ML-DFT (r2SCAN) predicts that the (110) face of GaMnCo2 (P4/mmm) has a specific surface energy of 2.0 J m⁻².
ML-DFT (r2SCAN) gives the (10-14) surface of Cu6Hg3Sb4Te12 (R3) a specific surface energy of 0.3 J m⁻².
ML-r²SCAN+rVV10 predicts that the (11-24) face of ordered Ta0.5Nb0.5Si2 (P6/mmm) has a specific surface energy of 2.1 J m⁻².
ML-DFT (r2SCAN) gives the (0001) face of AuPdCa2As2 (P-6m2) a specific surface energy of 1.0 J m⁻².
ML-DFT (r2SCAN) predicts that the (211) face of CuRhNi2N (P4/mmm) has a specific surface energy of 1.8 J m⁻².
ML-DFT (r2SCAN) gives the (010) face of InWCa3As5 (Cm) a specific surface energy of 0.7 J m⁻².
ML-DFT (r2SCAN) predicts that the (221) surface of Ru2MoSc (Fm-3m) has a specific surface energy of 2.1 J m⁻².
ML-DFT (r2SCAN) gives the (100) face of In3AuBa (I4mm) a specific surface energy of 0.7 J m⁻².